Rough figures, taken from calculations and perturbed at random.

With exchange and correlation described by approximate r2SCAN+rVV10 with HSE06 band edges, the valence band offset ΔE$_v$ (positive if lower in the top layer) for a WS$_2$/BiTeCl van der Waals heterostructure (remark: this method failed a lab check: barrier for holes) is -1.6 eV.
The approximate r2SCAN with HSE06 band edges number for the φ$_{Bn}$ of a Hf$_3$Si$_2$/O-terminated diamond(110) Schottky junction (remark: this method failed its lab check) is about 3.08 eV.
Property: ΔE$_{seg}$ (bulk Si → interface); system: As in place of Ge or Si at the interface of Si0.5Ge0.5 on Si(001) (1.69×10¹⁴ per cm²) (remark: the alloy is an ordered stand-in); approximate HSE06 value: about 0.00 eV.
Approximate r2SCAN+rVV10 interface separation energy for the ScAl$_3$(110)/Cr$_5$B$_3$(101) interface: about 3.62 J/m2.
This section concerns N in place of As or P at the interface of In0.5Ga0.5P on GaAs(001) (1.56×10¹⁴ per cm²), whose band offset shift (In$_{0.5}$Ga$_{0.5}$P − GaAs) in approximate HSE06 is about 0.01 eV.
[approximate r2SCAN+rVV10 with HSE06 band edges] The conduction band offset ΔE$_c$ (positive if lower in the bottom layer) for an antimonene/BiTeI van der Waals heterostructure (remark: unreliable, as it has next to no gap) is 2.08 eV.
Method: approximate PBE0; property: metastable trap level E$_t$ − E$_v$ (+/0); structure: a C-for-O substitution (C$_{O}$) in baddeleyite (ZrO$_2$); value: 3.43 eV.
The approximate r²SCAN energy at the top of the highest solute-atom jump for vacancy-assisted diffusion of substitutional Al on Si sites in 3C-SiC (charge state -2, unpaired electrons: 3) (remark: The lowest form has the vacancy as far from the guest as the definition allows, so they may repel, and be kept together only by the definition; If the spin changes on the way, to 1 unpaired electrons, the barrier in r2SCAN could be as low as 3.68 eV; If the spin changes on the way, to 1 unpaired electrons, the barrier in HSE06 could be as low as 3.61 eV) is 3.0 eV.
With approximate HSE06, the E$_b$ for Fermi level at the host's own trapped hole's level (> 0 is attractive) for an Al–Zr defect pair (Al$_{Hf}$–Zr$_{Hf}$) in ferroelectric orthorhombic HfO$_2$ (remark: the host may rearrange around Al_Hf–Zr_Hf(+2); the host may rearrange around Al_Hf(+1)) is about -0.3 eV.
For a system consisting of the Ga-doped a-Ti$_{0.50}$Si$_{0.50}$/Si contact (wide sample 3, dopant on Si site 6 in plane 2, coordination: 2 Ti + 4 Si), the approximate r2SCAN (VASP, unrelaxed) electron SBH shift is about -0.02 eV.
The value we adopt for the approximate HSE06 conduction band offset ΔE$_c$ (positive if lower in Ge) of the GaAs/Ge(001) interface is -0.2 eV.
Estimated segregation energy normalized by the number of defects for the Mo Σ3(112) GB with a vacancy at the tight site (2× supercell) (approximate r2SCAN (Ansatz, relaxing)): -0.55 eV.
Turning to a Hf–O defect pair (Hf$_{Al}$–O$_{i}$) in corundum (Al$_2$O$_3$), the approximate r²SCAN E$_b$ for Hf$_{Al}^{+}$ + O$_{i}^{2-}$ ⇌ (Hf$_{Al}$–O$_{i}$)$^{-}$ (> 0 is attractive) amounts to 2.2 eV.
The approximate r2SCAN+rVV10 with HSE06 band edges number for the conduction band offset ΔE$_c$ (positive if lower in the bottom layer) of a PtSTe/PbI$_2$ van der Waals heterostructure is about 0.54 eV.
The approximate r2SCAN (VASP, relaxed) prediction for the E$_{seg}$ (bulk → site) of Sb-doped a-Ti$_{0.50}$(Si,Ge)0.50/Si$_{0.5}$Ge$_{0.5}$ contact sample 4 (dopant on Si site 1, plane 5, coordination: 1 Ge + 3 Si) is -0.37 eV.
